Neural-network predictions (not calculations)

With ML-r2SCAN meta-GGA, we obtain for AgBa2LaO12Ti4 [Amm2, orthorhombic] a static permittivity of 64.4.

With ML-r2SCAN meta-GGA, we obtain for AlSe3Y [R3m, rhombohedral] a static permittivity of 10.7.

With ML-r2SCAN+U, with HSE06's ε∞, we obtain for NiSiO3 (nickel metasilicate) [R-3, rhombohedral] a static permittivity of 9.4.

Calculations on Sn3SeS5 [Pmn21] with ML-r2SCAN+rVV10 yield a static permittivity of 14.8.

Calculations on Hf3Sc5Zn6N13 [P1] with ML-HSEsol yield a static permittivity of 24.4.

Calculations on BaTe3H4C4O3 [P212121] with ML-r2SCAN meta-GGA yield a static permittivity of 9.5.

With ML-r2SCAN meta-GGA, we obtain for La4PmGaAl2O12 [R-3] a static permittivity of 31.5.

Calculations on K12Rb2Se7 [P-42m, tetragonal] with ML-r2SCANh yield a static permittivity of 6.50.

Calculations on O12P4RbY [P2_1, monoclinic] with ML-r2SCAN meta-GGA yield a static permittivity of 6.40.

Calculations on Ba2ClCo2F7 [P2_1/m, monoclinic] with ML-r2SCAN+U and HSE06 yield a static permittivity of 10.4.

With ML-r2SCAN+U, with HSE06's ε∞, we obtain for Gd3ZnO6 [Amm2] a static permittivity of 15.7.

Calculations on HfHo4S10Th [P222_1, orthorhombic] with ML-r2SCAN meta-GGA yield a static permittivity of 19.6.